Output of a DFT surrogate for real and hypothetical materials (not calculations).

- cubic Sr₃SnO(110) grown on tetragonal CdSiAs₂(110): ML-r2SCAN+rVV10 (remark: this method failed a lab check) interface separation energy 1.06 J m-2
- body-centered cubic Li(110) grown on hexagonal Sr₃GaN₃(0001): ML-r2SCAN+rVV10 (remark: this method failed a lab check) interface separation energy 1.24 J m-2
- PuBr3-type DyCl₃(010) grown on tetragonal CaHI(001): ML-r2SCAN+rVV10 (remark: this method failed a lab check) interface separation energy 0.18 J m-2
- Pnma LaScO3(100) on F-43m GaP(100), fit 2: ML-r2SCAN+rVV10 (remark: this method failed a lab check) interface separation energy 1.31 J m-2
- trigonal MgCl₂(0001) grown on tetragonal PrSF(001): ML-r2SCAN+rVV10 (remark: this method failed a lab check) interface separation energy 0.25 J m-2
- C11b TaNi₂(110) grown on cubic SrMg(110): ML-r2SCAN+rVV10 (remark: this method failed a lab check) interface separation energy 2.34 J m-2
- Fm-3m La(111) on R-3c Ti2O3(11-20), fit 4: ML-r2SCAN+rVV10 (remark: this method failed a lab check) interface separation energy 2.13 J m-2
- P63mc CdSe(10-10) on Pm-3m Na3OCl(100): ML-r2SCAN+rVV10 (remark: this method failed a lab check) interface separation energy 0.87 J m-2